Y2Tc3Ir (space group P6_3/mmc, hexagonal) by ML-r²SCAN → unscreened plasma energy of free electrons 3.81 eV
Mn6Sn2PdSe2 (space group Pnnm, orthorhombic) by ML-r2SCAN+rVV10 → unscreened plasma energy of free electrons 2.05 eV
YRh5Si2 (space group Immm, orthorhombic) by ML-r²SCAN → unscreened plasma energy of free electrons 4.10 eV
InMo3Se3 (space group P6_3/m, hexagonal) by ML-r²SCAN → unscreened plasma energy of free electrons 1.59 eV
LaMgSc17 (space group Pmc21) by ML-r²SCAN → unscreened plasma energy of free electrons 1.39 eV
Mg2FeGaTi (space group P2_1/m, monoclinic) by ML-r²SCAN → unscreened plasma energy of free electrons 2.81 eV
ZrIrZn2 (space group Cmcm, orthorhombic) by ML-r²SCAN → unscreened plasma energy of free electrons 4.33 eV
CrNiP8 (space group P-31c, trigonal) by ML-r²SCAN → unscreened plasma energy of free electrons 2.15 eV
Sr2Rh2Zn (space group C2/c) by ML-r²SCAN → unscreened plasma energy of free electrons 2.72 eV
SrCaNiAgPd4 (space group Amm2, orthorhombic) by ML-r²SCAN → unscreened plasma energy of free electrons 3.21 eV
SrLa3Ba8 (space group R3m) by ML-r²SCAN → unscreened plasma energy of free electrons 1.46 eV
Ni12VIn3 (space group Pnma, orthorhombic) by ML-r²SCAN → unscreened plasma energy of free electrons 2.43 eV